Machine-learning estimates, not calculations

With ML-estimated r2SCAN+rVV10, we obtain for trigonal HfS2(0001) on rhombohedral BiI3(0001) a work of separation per unit area of 0.19 J/m².

Calculations on CuAu-type NbIr(101) on Fe2P-type Pd2Si(11-21) with ML-estimated r2SCAN+rVV10 yield a work of separation per unit area of 3.88 J/m².

With ML-estimated r2SCAN+rVV10, we obtain for fcc Cu(110) on cubic RbF(100) (remark: this method failed a lab check: work of separation) a work of separation per unit area of 0.42 J/m².

Calculations on cubic Sc3InN(100) on orthorhombic PtGe2(110) with ML-estimated r2SCAN+rVV10 yield a work of separation per unit area of 2.64 J/m².

With ML-estimated r2SCAN+rVV10, we obtain for P-3m1 NiTe2(0001) on C2/m Sc2Si2O7(110) (remark: this method failed a lab check: work of separation) a work of separation per unit area of 0.36 J/m².

Calculations on cubic Nb3Sn(100) on cubic GaN(110) with ML-estimated r2SCAN+rVV10 (remark: this method failed a lab check: work of separation) yield a work of separation per unit area of 2.62 J/m².

With ML-estimated r2SCAN+rVV10, we obtain for tetragonal TiAl3(101) on cubic TiW(110) [bcc (110)] a work of separation per unit area of 3.68 J/m².

Calculations on cubic Ag2O(110) on tetragonal BaS3(001) with ML-estimated r2SCAN+rVV10 yield a work of separation per unit area of 0.82 J/m².

Calculations on P63/mmc Re(0001) on R-3m LiRhO2(0001) with ML-estimated r2SCAN+rVV10 (remark: this method failed a lab check: work of separation) yield a work of separation per unit area of 0.69 J/m².

With ML-estimated r2SCAN+rVV10, we obtain for face-centered cubic Al(111) on tetragonal Cu2WS4(001) (remark: this method failed a lab check: work of separation) a work of separation per unit area of 0.45 J/m².

Calculations on monoclinic ScNbO4(010) on tetragonal KAgO(110) with ML-estimated r2SCAN+rVV10 yield a work of separation per unit area of 0.64 J/m².

With ML-estimated r2SCAN+rVV10, we obtain for tetragonal TaRu(110) on orthorhombic Y3Ge5(010) a work of separation per unit area of 3.03 J/m².